Surrogate-model predictions

film of α-Al (100) on PuBr3-type DyCl3 (010) by ML-r²SCAN+rVV10 (remark: this method failed a lab check: work of separation) → interface separation energy 0.3 J m-2
film of β-W (100) on tetragonal SrO2 (001) by ML-r²SCAN+rVV10 (remark: this method failed a lab check: work of separation) → interface separation energy 5.4 J m-2
Fm-3m Pt(100) on Pm-3m CoAl(110) by ML-r²SCAN+rVV10 → interface separation energy 5.1 J m-2
film of hexagonal YCu5 (10-10) on rhombohedral KBrO3 (11-20) by ML-r²SCAN+rVV10 (remark: this method failed a lab check: work of separation) → interface separation energy 5.8 J m-2
film of tetragonal Nb3B2 (110) on cubic YSb (100) by ML-r²SCAN+rVV10 → interface separation energy 2.4 J m-2
film of tetragonal Nb4N5 (001) on orthorhombic Pt2Ge3 (201) by ML-r²SCAN+rVV10 → interface separation energy 1.5 J m-2
film of cubic RuGe (100) on rhombohedral AlF3 (01-12) by ML-r²SCAN+rVV10 → interface separation energy 0.6 J m-2
film of monoclinic TaAs2 (20-1) on rhombohedral YOF (0001) by ML-r²SCAN+rVV10 (remark: this method failed a lab check: work of separation) → interface separation energy 0.3 J m-2
film of cubic BP (110) on orthorhombic BaSiN2 (010) by ML-r²SCAN+rVV10 → interface separation energy 0.7 J m-2
film of cubic ScSe (100) on cubic LuMg (100) by ML-r²SCAN+rVV10 → interface separation energy 2 J m-2
film of hexagonal V2AlC (0001) on cubic BeSe (110) by ML-r²SCAN+rVV10 (remark: this method failed a lab check: work of separation) → interface separation energy 2.2 J m-2
film of tetragonal Mn2Au (110) on cubic GaAs (100) by ML-r²SCAN+rVV10 (remark: this method failed a lab check: work of separation) → interface separation energy 1.7 J m-2